ML-DFT (r2SCAN) gives Ce3O8P3S4 in Cm a mean phonon frequency of 383 cm-1.
ML-DFT (r2SCAN) gives FeV6W in Cmmm a magnetisation of 0.03 T.
ML-DFT (r2SCAN) predicts that AlAs8Eu4Pt7 in P6_3/mmc has an interband ε2 (1 eV) of 28.
ML-DFT (r2SCAN) gives B2Ni5Sc in Immm an interband ε2 (1.5 eV) of 35.
ML-r2SCAN+rVV10 predicts that AsCsTe2Y2 in P-3m1 has a distance to the next valence band of 0.00 eV.
ML-DFT (r2SCAN) gives BaClO3V in Pnma a predicted gap slope with log volume of 0.8 eV.
ML-DFT (r2SCAN) predicts that BaCaCuSi3 in Fmmm has a unscreened plasma energy of free electrons of 1.6 eV.
ML-DFT (r2SCAN) gives Cr6NbZr in P4/mmm a colour CIELAB (L*) of 79.